# Machine-learning estimates for materials that may not exist

formula, symmetry, case, functional, remark, result
Zn7BeTe8, "F-43m, no. 216", -, ML-r2SCAN+rVV10, -, bulk modulus 53 GPa
ZnSr2AsP, "P21/m, no. 11", "Sr self-interstitial (Sr_{i}), growth conditions giving the lowest defect formation energy", ML-r2SCAN with HSE06 band edges, further charges may be stable, formation energy with Fermi level in mid gap 3.1 eV
amorphous Ge27Sb25Te20Se28, -, -, ML-r2SCAN+rVV10, a learned potential made the glass, density 5.4 g/cm³
Mo2GdNb, "R-3m, no. 166", -, ML-r2SCAN, -, shear modulus 43 GPa
Na2Sc3Zn2In2Pb2, Cm, -, ML-r2SCAN, -, bulk modulus 48 GPa
Ba2Cu3InGe4, P-4m2, -, ML-r2SCAN, -, plasma frequency 4.1 eV
1L-WSi2N4/Ca2N interface, -, -, ML-r2SCAN+rVV10, -, unrelaxed work of separation 0.8 J/m²
NbTaLi2O6, "R3, no. 146", W on the Nb site (WNb), ML-r2SCAN with HSE06 band edges, further charges may be stable, transition level above valence band (+1/0) 4.2 eV
Au2RhZnMg2Gd3, "R3m, no. 160", -, ML-HSE06, -, estimated band gap 0.0 eV
Bi2Ni2Ba, "C2/m, no. 12", (1 1 -1) slab, ML-r2SCAN, -, surface energy 0.6 J/m2
GeC, "R3m, no. 160", C vacancy (VC), ML-HSE06, further charges may be stable, transition level above valence band (+1/0) 1.3 eV
Mn3BO3P, "P63/mmc, no. 194", (11-24) slab, ML-r2SCAN, -, surface energy 0.8 J/m2